- ZrBi<sub>12</sub>O<sub>20</sub> sillenite: ML-r2SCANh ΔH<sub>f</sub> -1.46 eV/atom